At the ML-r2SCAN and r2SCAN+rVV10 level, Rb₃SmSb₂S₈ in P2₁ shows a static dielectric constant of 9.4.
According to ML-r2SCAN+U, with HSE06's ε∞, CaSn(NO₃)₂ in P3̄ has a static dielectric constant of 11.7.